# Neural-network predictions

Q: What does ML-HSE06 hybrid DFT give for GaMnNbO6 (P42nm)?
A: The below-bandgap Fresnel reflectance is 0.173.

Task: estimate the ML-HSE06 hybrid DFT result for LiC3O3N3H3I (#160).
Answer: below-bandgap Fresnel reflectance 0.0600

Q: What does ML-PBEsol+U give for CuMn3O8 (#8)?
A: The below-bandgap Fresnel reflectance is 0.299.

Q: What does ML-HSE06 hybrid DFT give for Li2ZrO3 (C2/c)?
A: The below-bandgap Fresnel reflectance is 0.098.

Q: What does ML-r2SCAN meta-GGA give for SrAgSeF (#129)?
A: The below-bandgap Fresnel reflectance is 0.149.

Task: estimate the ML-r2SCAN meta-GGA result for Ra2Zn2As2O (#12).
Answer: below-bandgap Fresnel reflectance 0.243

Task: estimate the ML-HSE06 hybrid DFT result for Ba2PbTeO6 (#12).
Answer: below-bandgap Fresnel reflectance 0.126

Q: What does ML-HSE06 hybrid DFT give for GaO (#44)?
A: The below-bandgap Fresnel reflectance is 0.107.

Q: What does ML-r²SCAN and r²SCAN+rVV10 give for Ag2ZnSnSe3S (#8)?
A: The below-bandgap Fresnel reflectance is 0.242.

Task: estimate the ML-HSE06 hybrid DFT result for Hf15TaO32 (#1).
Answer: below-bandgap Fresnel reflectance 0.126

Task: estimate the ML-HSE06 hybrid DFT result for BeCdTe2 (Pmn21).
Answer: below-bandgap Fresnel reflectance 0.203

Task: estimate the ML-r2SCAN meta-GGA result for B2Mg2TeO6 (#2).
Answer: below-bandgap Fresnel reflectance 0.089

Task: estimate the ML-HSE06 hybrid DFT result for Na4Li5(BO3)3 (#15).
Answer: below-bandgap Fresnel reflectance 0.0461

Task: estimate the ML-HSE06 hybrid DFT result for Ni(BrO3)2 (P3).
Answer: below-bandgap Fresnel reflectance 0.083

Q: What does ML-r2SCAN meta-GGA give for Sr4V2TeO12 (#163)?
A: The below-bandgap Fresnel reflectance is 0.108.

Q: What does ML-r²SCAN+U and HSE06 give for SrMnO2Br (#63)?
A: The below-bandgap Fresnel reflectance is 0.090.

Q: What does ML-HSE06 hybrid DFT give for ZrMnO4 (#88)?
A: The below-bandgap Fresnel reflectance is 0.178.

Task: estimate the ML-r2SCAN meta-GGA result for SrTa2Si4O14 (#38).
Answer: below-bandgap Fresnel reflectance 0.073

Task: estimate the ML-HSE06 hybrid DFT result for Rb2BSO4F3 (P-1).
Answer: below-bandgap Fresnel reflectance 0.0315

Task: estimate the ML-HSE06 hybrid DFT result for Al2Ge2S7 (#31).
Answer: below-bandgap Fresnel reflectance 0.132

Q: What does ML-r2SCAN meta-GGA give for Zn3(AlO3)(PO4) (#8)?
A: The below-bandgap Fresnel reflectance is 0.076.

Q: What does ML-HSE06 hybrid DFT give for Sr8Be12AgO21 (P-1)?
A: The below-bandgap Fresnel reflectance is 0.083.

Q: What does ML-r²SCAN and HSE06 give for BaCu2Ge2O7 (Pnma)?
A: The below-bandgap Fresnel reflectance is 0.088.

Q: What does ML-r²SCAN and r²SCAN+rVV10 give for ordered Ba0.2Ca0.8Te (#139)?
A: The below-bandgap Fresnel reflectance is 0.173.

Q: What does ML-HSE06 hybrid DFT give for La3SnO6 (#42)?
A: The below-bandgap Fresnel reflectance is 0.121.

Task: estimate the ML-HSE06 hybrid DFT result for Hg2CdO2(TeO4) (#2).
Answer: below-bandgap Fresnel reflectance 0.118

Q: What does ML-HSE06 hybrid DFT give for CsCa(NH2)3 (#15)?
A: The below-bandgap Fresnel reflectance is 0.0598.

Q: What does ML-r2SCAN meta-GGA give for ErAgO2 (#109)?
A: The below-bandgap Fresnel reflectance is 0.134.

Q: What does ML-HSE06 hybrid DFT give for ScAsS3 (#160)?
A: The below-bandgap Fresnel reflectance is 0.239.

Task: estimate the ML-HSE06 hybrid DFT result for Ba9ZnGa8SeO20 (P63mc).
Answer: below-bandgap Fresnel reflectance 0.097

Task: estimate the ML-r²SCAN and HSE06 result for LiSc3Ag2Se6 (#1).
Answer: below-bandgap Fresnel reflectance 0.226

Task: estimate the ML-r²SCAN and r²SCAN+rVV10 result for CsBa3Y2In2Te2As5 (#164).
Answer: below-bandgap Fresnel reflectance 0.244